Surrogate-model predictions

We ran ML-predicted HSE06 on an interstitial O atom paired with a single Cl interstitial at nearest-neighbour distance in germanium and found that its equilibrium binding energy at the valence band's top is 0.62 eV.